Estimates, from a fitted model

compound | ML-estimated coefficient of thermal expansion [10⁻⁶/K]
Zr3TiGe3Ru3 = 9
Pt3C = 9
CsGdS2O8 = 16
Fe9Ru = 11
TeS2 = 27
Li2Tl5B3O13 = 13
CTeZr2 = 9
K3N0.1As0.9 = 39
Be2Sb = 14
SrZrCrSO5 = 8
triclinic SrZnGe3O8 (#2) = 7.5
NaAlGe2O6 = 7.8
B0.3W0.7 = 6.2
SrCd2Ga2 = 20
Lu1.98Tm0.02O3 = 7.9
BaMgO2 = 13
Na0.98Co0.52Fe0.48O2 = 9
Co3.03Fe0.97N = 11
Fe2.85Cr0.15C = 7.3
Mg2.99Er0.01Sb2 = 22
Fe2.8Ni0.2P = 12
Sr0.06Mg0.94Cl2 = 24
K3As3Bi2S12 = 23
monoclinic Mn4Ni2Sn3C3 (#15) = 13